Surrogate-model predictions

Compound & Theory & Remark & Work of separation [J/m²] \\
\hline
Al(100) grown on TiTc(110) & ML-predicted r²SCAN+rVV10 & - & 4.06 \\
ZrPtGe(100) grown on MgAl$_2$O$_4$(100) & ML-predicted r²SCAN+rVV10 & this method failed a lab check: work of separation & 2.71 \\
rhombohedral LaAlO$_3$(10$\bar{1}$1) grown on hexagonal MoTe$_2$(0001) & ML-predicted r²SCAN+rVV10 & - & 0.28 \\
Ru(0001) grown on Ca$_3$WO$_6$(001) & ML-predicted r²SCAN+rVV10 & this method failed a lab check: work of separation & 1.42 \\
P4/mcc NbTe4(100) on P21/c MoO2(010) & ML-predicted r²SCAN+rVV10 & - & 0.41 \\
ScPd$_3$(100) grown on Ta$_2$C(0001) & ML-predicted r²SCAN+rVV10 & - & 4.92 \\
La(001) on Ti-ended Ti2AlC(0001) (211 MAX structure) & ML-predicted r²SCAN+rVV10 & this method has passed no lab check, and failed one on pairs that react & 2.52 \\
R-3m PdCoO2(0001) on Pm-3m HoRh(110) & ML-predicted r²SCAN+rVV10 & - & 4.63 \\